These calculated values have been blurred a little, so none is exact

approximate HSE predicts that an oxygen–hafnium divacancy in monoclinic hafnium oxide (P21/c, No. 14) (remark: v_Hf(-4) may not be converged) has a binding energy (positive if they attract) (v_Hf(-4) + v_O(+1) → v_Hf–v_O(-3)) of 2.22 eV. approximate HSE gives Mg on Al's site next to interstitial H in θ-Al2O3 (C2/m) a binding energy (positive if they attract) (Mg_Al(0) + H_i(+1) → Mg_Al–H_i(+1)) of 0.62 eV. approximate HSE gives a complex of sodium at an interstitial site and a substitutional carbon impurity in c-silicon (remark: the host may rearrange around C_Si–Na_i(0)) a binding energy (positive if they attract) (between neutral defects) of -0.25 eV. approximate HSE predicts that a complex of antisite nitrogen on the boron sublattice and a magnesium substitutional on boron in hexagonal boron nitride has a binding energy (positive if they attract) (Mg_B(-1) + N_B(0) → Mg_B–N_B(-1)) of 0.43 eV. approximate HSE gives a complex of a vacancy on the nitrogen sublattice and an iron substitutional on gallium in wurtzite gallium nitride (P63mc, No. 186) a binding energy (positive if they attract) (between neutral defects) of 1.97 eV. approximate HSE predicts that a complex of a lithium substitutional on aluminum and a hafnium substitutional on aluminum in wurtzite aluminum nitride (P63mc, No. 186) has a binding energy (positive if they attract) (Hf_Al(+1) + Li_Al(-2) → Hf_Al–Li_Al(-1)) of 1.44 eV. approximate HSE predicts that W on Hf's site next to interstitial H in HfZrO4 (Pc) (an ordered alloy) has a binding energy (positive if they attract) (W_Hf(+1) + H_i(+1) → W_Hf–H_i(+2)) of -0.18 eV. approximate HSE predicts that Sn on Si's site next to interstitial F in α-quartz SiO2 (P3221) (remark: Sn_Si–F_i can rearrange into a lower defect; F_i can rearrange into a lower defect) has a binding energy (positive if they attract) (between neutral defects) of 0.68 eV. approximate HSE predicts that a complex of a nitrogen substitutional on oxygen and a chlorine substitutional on oxygen in monoclinic gallium oxide has a binding energy (positive if they attract) (between neutral defects) of 2.48 eV. approximate HSE predicts that a complex of hydrogen at an interstitial site and a vacancy on the yttrium sublattice in cubic yttrium oxide (Ia-3, No. 206) (remark: the host may rearrange around v_Y–H_i(+1)) has a binding energy (positive if they attract) (v_Y(0) + H_i(+1) → v_Y–H_i(+1)) of 0.97 eV. approximate HSE gives a complex of a magnesium substitutional on indium and a hafnium substitutional on indium in bixbyite indium oxide a binding energy (positive if they attract) (Hf_In(+1) + Mg_In(-1) → Hf_In–Mg_In(0)) of 0.25 eV. approximate HSE gives a complex of a vacancy on the zinc sublattice and a silver substitutional on zinc in wurtzite zinc oxide (P63mc, No. 186) a binding energy (positive if they attract) (Ag_Zn(0) + v_Zn(0) → Ag_Zn–v_Zn(0)) of 0.76 eV. approximate HSE predicts that a complex of a sulfur substitutional on arsenic and antisite gallium on the arsenic sublattice in ZB gallium arsenide has a binding energy (positive if they attract) (Fermi level at mid-gap) of 0.78 eV. approximate HSE gives a complex of a titanium substitutional on magnesium and a lithium substitutional on magnesium in rock-salt magnesium oxide a binding energy (positive if they attract) (Fermi level at the conduction band's bottom) of 0.26 eV.